Task: estimate the ML-r²SCAN+rVV10 with HSE06 band edges result for R-3m RbTmO2 (0001)/Fd-3m Si (110), fit 4 (remark: 4f levels left out).
Answer: valence band offset of RbTmO2 with respect to Si -0.30 eV

Task: estimate the ML-r²SCAN with hybrid band edges result for a Sc0.8La0.2O1.5 gate dielectric on Ge (remark: a learned potential made the glass; this method failed a lab check).
Answer: conduction band discontinuity (Sc0.8La0.2O1.5 relative to Ge) 2.73 eV